Estimates for ideal, clean interfaces

According to surrogate r2SCAN+rVV10, orthorhombic ZrPtGe (100)/cubic LuS (100) has a work of separation (WoS) of 2.11 J m⁻².
According to surrogate r2SCAN+rVV10, fcc Au (110)/rhombohedral KHoS<sub>2</sub> (10-11) (remark: this method failed a lab check: work of separation) has a work of separation (WoS) of 0.87 J m⁻².
At the surrogate r2SCAN+rVV10 level, β′-NbRu (101)/cubic AgBr (100) (remark: this method failed a lab check: work of separation) shows a work of separation (WoS) of 1.75 J m⁻².
At the surrogate r2SCAN+rVV10 level, rhombohedral Ba<sub>2</sub>NF (10-14)/tetragonal LaCuOS (102) shows a work of separation (WoS) of 1.05 J m⁻².
At the surrogate r2SCAN+rVV10 level, Al(001) on HfN(001) (rock salt structure) (remark: this method has passed no lab check, and failed one on pairs that react) shows an interfacial cleavage energy of 2.13 J m⁻².
At the surrogate r2SCAN+rVV10 level, hexagonal Co (0001)/orthorhombic GeS (100) (remark: this method failed a lab check: work of separation) shows a work of separation (WoS) of 1.53 J m⁻².
At the surrogate r2SCAN+rVV10 level, trigonal Ag<sub>2</sub>F (01-11)/rhombohedral RbLaO<sub>2</sub> (0001) (remark: this method failed a lab check: work of separation) shows a work of separation (WoS) of 0.53 J m⁻².
According to surrogate r2SCAN+rVV10, fcc Pt (100)/orthorhombic Zr<sub>3</sub>AlN (001) has a work of separation (WoS) of 5.82 J m⁻².
According to surrogate r2SCAN+rVV10, monoclinic Nb<sub>6</sub>C<sub>5</sub> (021)/tetragonal CoPt (001) has a work of separation (WoS) of 3.69 J m⁻².
At the surrogate r2SCAN+rVV10 level, P42/mnm RuO2(101) on Fd-3m LaRh2(110) shows a work of separation (WoS) of 3.04 J m⁻².
According to surrogate r2SCAN+rVV10, W (110) on Ta-terminated Ta<sub>2</sub>N (10−11) (ε-Fe2N type) (remark: this method has passed no lab check, and failed one on pairs that react) has an interfacial cleavage energy of 5.07 J m⁻².
At the surrogate r2SCAN+rVV10 level, Pm-3m LaMg(100) on C2/m TaSb2(001) shows a work of separation (WoS) of 2.48 J m⁻².
At the surrogate r2SCAN+rVV10 level, orthorhombic TiGe<sub>2</sub> (010)/hexagonal Nb<sub>3</sub>S<sub>4</sub> (10-10) shows a work of separation (WoS) of 1.52 J m⁻².
According to surrogate r2SCAN+rVV10, Ce (001) on Ti-terminated PbTiO<sub>3</sub> (100) (tetragonal perovskite type) (remark: this method failed a lab check: a work of adhesion's change between two substrates) has an interfacial cleavage energy of 2.55 J m⁻².
According to surrogate r2SCAN+rVV10, orthorhombic CaTi<sub>2</sub>O<sub>4</sub> (001)/D0a TaNi<sub>3</sub> (100) has a work of separation (WoS) of 2.74 J m⁻².
At the surrogate r2SCAN+rVV10 level, B<sub>27</sub>-TiB (001)/cubic HfO<sub>2</sub> (110) (remark: this method failed a lab check: work of separation) shows a work of separation (WoS) of 2.5 J m⁻².
At the surrogate r2SCAN+rVV10 level, cubic BaMoO<sub>3</sub> (110)/rock-salt TbAs (100) shows a work of separation (WoS) of 1.18 J m⁻².
According to surrogate r2SCAN+rVV10, pyrochlore Ca<sub>2</sub>Ta<sub>2</sub>O<sub>7</sub> (100)/SiO<sub>2</sub> (001) [P4<sub>1</sub>2<sub>1</sub>2] has a work of separation (WoS) of 2.6 J m⁻².
At the surrogate r2SCAN+rVV10 level, cubic YP (100)/L12 HfIr<sub>3</sub> (100) shows a work of separation (WoS) of 4.46 J m⁻².
At the surrogate r2SCAN+rVV10 level, cubic ScF<sub>3</sub> (110)/rock-salt MgO (100) shows a work of separation (WoS) of 0.5 J m⁻².
At the surrogate r2SCAN+rVV10 level, Pm-3m TmIn3(100) on P4/mbm RbAlF4(001) (remark: this method failed a lab check: work of separation) shows a work of separation (WoS) of 0.27 J m⁻².
At the surrogate r2SCAN+rVV10 level, antifluorite Rh<sub>2</sub>P (100)/monoclinic HfSe<sub>3</sub> (001) (remark: this method failed a lab check: work of separation) shows a work of separation (WoS) of 1.96 J m⁻².
At the surrogate r2SCAN+rVV10 level, P63/mmc Zn(0001) on Pnma Sr2Ge(001) (remark: this method failed a lab check: work of separation) shows a work of separation (WoS) of 1.33 J m⁻².
At the surrogate r2SCAN+rVV10 level, P-3m1 Ta2C(10-10) on P4/mbm RbAlF4(100) (remark: this method failed a lab check: work of separation) shows a work of separation (WoS) of 1.14 J m⁻².
At the surrogate r2SCAN+rVV10 level, Fm-3m PbSe(110) on Pnma SrCaGe(100) shows a work of separation (WoS) of 1.08 J m⁻².
At the surrogate r2SCAN+rVV10 level, La(001) on Y-ended YB2(11−21) (aluminium diboride structure) (remark: this method has passed no lab check, and failed one on pairs that react) shows an interfacial cleavage energy of 1.72 J m⁻².
According to surrogate r2SCAN+rVV10, orthorhombic Zr<sub>3</sub>AlN (021)/WC-type MoP (10-10) has a work of separation (WoS) of 3.93 J m⁻².
At the surrogate r2SCAN+rVV10 level, L12 CuAu<sub>3</sub> (111)/Heusler Co<sub>2</sub>MnSn (100) shows a work of separation (WoS) of 3.2 J m⁻².
According to surrogate r2SCAN+rVV10, antiperovskite Ti<sub>3</sub>InN (100)/cubic RbAu (100) (remark: this method failed a lab check: work of separation) has a work of separation (WoS) of 1.41 J m⁻².
At the surrogate r2SCAN+rVV10 level, hexagonal Mo<sub>2</sub>GaC (0001)/cubic BP (111)B (remark: this method failed a lab check: work of separation) shows a work of separation (WoS) of 3.5 J m⁻².
At the surrogate r2SCAN+rVV10 level, marcasite-type CuSe<sub>2</sub> (001)/trigonal Ta<sub>2</sub>C (10-10) shows a work of separation (WoS) of 4.4 J m⁻².
According to surrogate r2SCAN+rVV10, La (001) on Y<sub>2</sub>SiO<sub>5</sub> (001) (X2 oxyorthosilicate type) (remark: this method failed a lab check: a work of adhesion's change between two substrates) has an interfacial cleavage energy of 1.38 J m⁻².